Predictions of a model fitted to DFT for possibly hypothetical materials (not simulated directly).

ML-DFT-HSE06 run on Ba23SnMo8O48 (P1), (100) surface, from the bulk band edges finished: ionization potential (IP) = 4.02 eV
ML-DFT-r2SCAN run on Mo₂B–AlSb(110) interface finished: interfacial energy = 1.48 J m⁻²